Crystal & Space group & System & Functional & Result \\
\hline
Tl$_{2}$Sn$_{2}$O$_{5}$ & C2/c & temperature: 300 & ML-r2SCAN+rVV10 & r2SCAN-BTE orientationally averaged lattice thermal conductivity at room temperature in the isotopically pure limit 2.04 W/m-K \\
Sr$_{3}$ZnSi$_{2}$O$_{8}$ & C2/c & evaluated at temperature T = 300 K & ML-DFT (r2SCAN) & isotopically pure lattice thermal conductivity 1.40 W/m-K \\
Ba$_{2}$AgP$_{2}$ & P2 & - & ML-r2SCAN+rVV10 & r2SCAN-BTE orientationally averaged lattice thermal conductivity at room temperature in the isotopically pure limit 1.40 W/m-K \\
SrWO4 & I41/a & temperature: 300 & ML-DFT (r2SCAN) & r2SCAN-BTE orientationally averaged lattice thermal conductivity at room temperature in the isotopically pure limit 3.3 W/m-K \\